{"formula": "Ba2La3In2Si2Ir", "sg": "P2/m, #10", "xc": "ML-r2SCAN", "density [g/cm³]": 6.16}
{"formula": "Cr3ReFe5", "sg": "R3, #146", "xc": "ML-r2SCAN", "density [g/cm³]": 9.4}